Estimated by a model fitted to DFT

Task: estimate the ML-HSE06 hybrid DFT result for the Sn_La-Cu_i complex in rhombohedral lanthanum aluminium oxide [R-3c, No. 167].
Answer: pair binding energy (Sn_La⁺¹ + Cu_i⁺² → (Sn_La-Cu_i)⁺³, > 0 is attractive) 0.27 eV

Task: estimate the ML-HSE06 hybrid DFT result for the F_As-V_As complex in zinc blende gallium monoarsenide [F-43m, No. 216].
Answer: pair binding energy (F_As⁰ + V_As⁻¹ → (F_As-V_As)⁻¹, > 0 is attractive) 0.97 eV

Task: estimate the ML-HSE06 hybrid DFT result for the F_i-Hf_i complex in monoclinic ordered Hf0.5Zr0.5O2 [Pc, No. 7] (modeled as an ordered alloy) (remark: shallow levels aren't counted).
Answer: charge-state transition level (+1/0) referenced to the VBM 4.6 eV

Q: What does ML-HSE06 hybrid DFT give for the N_As-Te_As complex in B3 aluminium arsenide?
A: The pair binding energy (neutral pair from neutral constituents, > 0 is attractive) is 0.13 eV.

Q: What does ML-HSE06 hybrid DFT give for Ca on Al's site next to P on N's site in wurtzite AlN [P63mc] (remark: shallow levels aren't counted)?
A: The charge-state transition level (+1/0) referenced to the VBM is 1.52 eV.

Q: What does surrogate HSE06 hybrid DFT give for the La_Al-Sn_Al complex in α-aluminum(III) oxide [R-3c, No. 167]?
A: The pair binding energy (La_Al⁰ + Sn_Al⁻¹ → (La_Al-Sn_Al)⁻¹, > 0 is attractive) is 0.36 eV.

Q: What does ML-estimated HSE06 hybrid DFT give for Mn on Ti's site next to S on O's site in rutile TiO2 [P42/mnm] (remark: shallow levels aren't counted)?
A: The charge-state transition level (+6/+4) referenced to the VBM is 1.12 eV.

Q: What does estimated HSE06 hybrid DFT give for the Al_In-Re_Ga complex in monoclinic indium gallium zinc oxide (InGaZnO4) [P2/m, No. 10] (modeled as an ordered alloy) (remark: shallow levels aren't counted)?
A: The charge-state transition level (+2/+1) referenced to the VBM is 2.3 eV.

Q: What does ML-predicted HSE06 hybrid DFT give for the Se_O-H_i complex in alpha-quartz germanium(IV) oxide [P3_121, No. 152] (remark: shallow levels aren't counted)?
A: The charge-state transition level (+3/+2) referenced to the VBM is 0.43 eV.

Q: What does ML-HSE06 hybrid DFT give for the Ag_C-Cl_C complex in 4H-carborundum [P6_3mc, No. 186]?
A: The pair binding energy (Ag_C⁻¹ + Cl_C⁺³ → (Ag_C-Cl_C)⁺², > 0 is attractive) is 1.86 eV.

Q: What does estimated HSE06 hybrid DFT give for the Si_Ce-Te_O complex in ceria (ceric oxide) (remark: shallow levels aren't counted)?
A: The charge-state transition level (-1/-2) referenced to the VBM is 3.51 eV.

Q: What does ML-predicted HSE06 hybrid DFT give for the C_O-Fe_In complex in bixbyite diindium trioxide (remark: shallow levels aren't counted)?
A: The charge-state transition level (+5/+3) under the CBM is 0.91 eV.

Q: What does ML-predicted HSE06 hybrid DFT give for a pair made of Al on the Ga site and a vanadium interstitial defect in beta-gallium sesquioxide (remark: shallow levels aren't counted)?
A: The charge-state transition level (+2/+1) referenced to the VBM is 3.2 eV.

Q: What does ML-HSE06 hybrid DFT give for the Br_Si-O_Si complex in zinc blende Si0.5Ge0.5 (modeled as an ordered alloy)?
A: The pair binding energy (Br_Si⁺¹ + O_Si⁺¹ → (Br_Si-O_Si)⁺², > 0 is attractive) is 0.81 eV.

Task: estimate the estimated HSE06 hybrid DFT result for Sc on Zn's site next to interstitial Li in zinc-blende ZnS [F-43m].
Answer: pair binding energy (neutral pair from neutral constituents, > 0 is attractive) 1.14 eV

Task: estimate the surrogate HSE06 hybrid DFT result for the C_O-O_i complex in alpha-quartz silicon(IV) oxide [P3_221, No. 154] (remark: shallow levels aren't counted).
Answer: charge-state transition level (0/-1) referenced to the VBM 5.16 eV

Task: estimate the ML-estimated HSE06 hybrid DFT result for Cu on Sn's site next to Re on Sn's site in α-SnO.
Answer: pair binding energy (Cu_Sn⁰ + Re_Sn⁺² → (Cu_Sn-Re_Sn)⁺², > 0 is attractive) 0.85 eV

Task: estimate the ML-HSE06 hybrid DFT result for Li on Cd's site next to interstitial Cr in zinc-blende CdTe [F-43m].
Answer: pair binding energy (EF at midgap, > 0 is attractive) 0.53 eV

Q: What does ML-HSE06 hybrid DFT give for diffusion of the C_Se-V_Se complex in cubic zinc monoselenide (ZnSe) [F-43m, No. 216] (zinc-blende, charge state -2)?
A: The migration barrier is 2.36 eV.

Task: estimate the ML-predicted HSE06 hybrid DFT result for Ta_i migration in hexagonal moly disulfide (MoS2) [P6_3/mmc, No. 194] (bulk 2H, charge state +3).
Answer: migration barrier 1.62 eV

Task: estimate the ML-estimated HSE06 hybrid DFT result for Ti_i migration in cubic elemental silicon (Si) [Fd-3m, No. 227] (diamond-cubic, charge state +2).
Answer: migration barrier 1.52 eV

Q: What does estimated HSE06 hybrid DFT give for the Ge_B-Be_i complex in c-boron nitride?
A: The pair binding energy (Ge_B⁻¹ + Be_i⁰ → (Ge_B-Be_i)⁻¹, > 0 is attractive) is 1.68 eV.

Task: estimate the ML-HSE06 hybrid DFT result for the V_Zr-Na_i complex in monoclinic zirconium(IV) oxide.
Answer: pair binding energy (V_Zr⁻² + Na_i⁺¹ → (V_Zr-Na_i)⁻¹, > 0 is attractive) 2.56 eV

Task: estimate the surrogate HSE06 hybrid DFT result for the Pt_C-V_C complex in cubic carbon (C) [Fd-3m, No. 227] (remark: shallow levels aren't counted).
Answer: charge-state transition level (+1/0) under the CBM 4.26 eV